Estimated by a model fitted to DFT

Formula; Method; Remark; Work of separation [J/m²]
B2 TbZn(100) with a face-centered cubic Rh(111) overlayer; surrogate r2SCAN+rVV10; -; 4.6
B1 KF(100) with a monoclinic LaTaO4(100) overlayer; surrogate r2SCAN+rVV10; -; 0.8
tetragonal Cu2CdGeSe4(103) with a hexagonal Ti(0001) overlayer; surrogate r2SCAN+rVV10; this method failed a lab check: work of separation; 3.1
orthorhombic Sr2Ge(100) with a hexagonal Ti(10-11) overlayer; surrogate r2SCAN+rVV10; this method failed a lab check: work of separation; 1.7